Learned estimates of DFT results for materials that may not exist (not first-principles results)

ML-r²SCAN predicts that a-SiO2 with a Bi3Si overlayer (remark: a learned potential made the glass; this method failed a lab check) has an effective work function of 4.03 eV.

ML-DD-RSH-CAM predicts that V on Zr's site in Lu2ZrO5 [Cmcm] (remark: further charges may be stable) has a transition level above valence band (+1/0) of 2.43 eV.

ML-HSE06 gives cubic CeS2 [Fd-3m] a predicted band gap of 1.59 eV.

ML-r²SCAN+rVV10 gives the hexagonal Ta3MnZn6Se2S5(10-10) surface [P-6m2] a surface energy of 0.99 J/m2.

ML-GGA-PBEsol gives orthorhombic W3Te2 [Cmcm] a predicted band gap of 0.00 eV.

ML-r²SCAN+rVV10 gives melt-quenched amorphous silicon calcium magnesium oxide (Si0.79Ca0.16Mg0.05O1.79) (remark: a learned potential made the glass) a density of 2.45 g/cm³.

ML-r²SCAN predicts that NbO2F [P42/m] has a mean electron effective mass of 1.03 m_e.

ML-r²SCAN+rVV10 predicts that spinel MgIn2Se4 (at 300 K) has an isotopically pure lattice thermal conductivity of 3.8 W/(m K).